Estimates for ideal, clean interfaces

Compound & Method & Remark & Result \\
\hline
K(110) on a La-terminated X1 oxyorthosilicate-structured La$_{2}$SiO$_{5}$(010) substrate & ML-r²SCAN+rVV10 & this method failed a lab check: a work of adhesion's change between two substrates & interfacial cleavage energy 0.42 J/m² \\
Fm-3m Th(111) on Cmcm BaPd(111) & ML-r²SCAN+rVV10 & - & work of separation (WoS) 1.81 J/m² \\
YRh$_{2}$(110) [Fd$\bar{3}$m]/Sc$_{3}$InN(110) [Pm$\bar{3}$m] stack & ML-r²SCAN+rVV10 & - & work of separation (WoS) 3.22 J/m² \\
R-3c AlF3(01-12) on I-42d CuBS2(101) & ML-r²SCAN+rVV10 & - & work of separation (WoS) 0.46 J/m² \\
Cmmm BiTi8O7(010) on I41md TaAs(001) & ML-r²SCAN+rVV10 & - & work of separation (WoS) 2.88 J/m² \\
Si(110) [Fd$\bar{3}$m]/NaHoS$_{2}$(10$\bar{1}$4) [R$\bar{3}$m] stack & ML-r²SCAN+rVV10 & - & work of separation (WoS) 0.89 J/m² \\
SrTl(100) [Pm$\bar{3}$m]/Ir$_{3}$Ge$_{7}$(100) [Im$\bar{3}$m] stack & ML-r²SCAN+rVV10 & - & work of separation (WoS) 2.17 J/m² \\
NbFeSb(100) [F$\bar{4}$3m]/BaSnO$_{3}$(100) [Pm$\bar{3}$m] stack & ML-r²SCAN+rVV10 & - & work of separation (WoS) 2.25 J/m² \\